Estimates, from a fitted model

# ML-estimated melting point [K]; ML-estimated coefficient of thermal conductivity [W/(m K)]
NdCs₃K₆Te₃Br₂₄ 838 0.291
GaPtRh (Pnma) 1492 12.5
SnCd₂Tl₂Br₈ 616 0.312
Sc₂Se₃ 1813 2.88
Cu₃Si 1219 84
NiCe₂ 802 2.72
Lu0.95Tm0.05Zn2 1322 23.3
Rh₄Ga₂Zn₃Ce₇ 1104 1.93
Pt₄Nb₃ 2060 17.9
Cd₆Tl₃Gd₇ 1239 11.0
Y₂EuO₄ 2321 2.92
Cl₃N 192 1.58
CuC₁₆N₂O₆ (P1̄) 678 5.3
Rb2GeCl6 734 0.91
Au₆Er 1430 37.6
EuGd (Pm-3m) 1216 5.2
InCo₂ 1281 16.5
Tl2Sn(AsO3)2 (P-3) 893 1.32
SrTeSe₂ (Pm) 1032 3.87
K₃IBr₃Cl 664 0.61
TbRb₃Cl₆ 1073 0.86
Ag₀.₉₄Cu₀.₀₆Br (Fm3̄m) 673 0.59
Ca₃.₃Y₀.₀₅Nd₀.₆₆Al₃ 1168 9.9
RbGeI₇C 452 0.479
NdO₄ 1265 2.21
Pd₂Yb 1665 20.4
Zn₉GdAs₇ 1344 2.13
Ru₅Gd 2109 21.9
Ga₉Fe₈Dy₂₆ 1183 1.15
Co₂La 1274 11.4
Y5In4Pd2 1443 11.3
RhTmO₃ 2044 4.67